Surrogate-model predictions

MgCu2(100) with a ScAs(100) overlayer by ML-estimated r²SCAN+rVV10 → W_sep 1.64 J/m2
Pbcn V2C(110) on I4/mmm In(001) by ML-estimated r²SCAN+rVV10 → W_sep 3.28 J/m2
P6/mmm LaZn5(11-21) on Im-3m Ta(110) by ML-estimated r²SCAN+rVV10 → W_sep 3.14 J/m2
P63/mmc WSe2(0001) on P21/c As2Se3(010) by ML-estimated r²SCAN+rVV10 → W_sep 0.27 J/m2
Tm(10-11) with a ThIr5(10-10) overlayer by ML-estimated r²SCAN+rVV10 → W_sep 4.88 J/m2
Fe2B(101) with a TiAl(101) overlayer by ML-estimated r²SCAN+rVV10 → W_sep 4.44 J/m2
1T'-MoTe2(001) with a CaAg(010) overlayer by ML-estimated r²SCAN+rVV10 → W_sep 1.13 J/m2
Cu2ZnGeSe4(101) with an Au(110) overlayer by ML-estimated r²SCAN+rVV10 (remark: this method failed a lab check: work of separation) → W_sep 1.32 J/m2
Immm Ti3B4(001) on Fd-3m LaMg2(100) by ML-estimated r²SCAN+rVV10 → W_sep 2.1 J/m2
PbClF(001) with a NbSe2(0001) overlayer by ML-estimated r²SCAN+rVV10 (remark: this method failed a lab check: work of separation) → W_sep 0.24 J/m2
Li3P(0001) with a ThIr5(10-10) overlayer by ML-estimated r²SCAN+rVV10 (remark: this method failed a lab check: work of separation) → W_sep 1.75 J/m2
KBr(100) with a ThGe(100) overlayer by ML-estimated r²SCAN+rVV10 (remark: this method failed a lab check: work of separation) → W_sep 0.34 J/m2